MnAsLi₃ has an ML-estimated bandgap of 1.61 eV.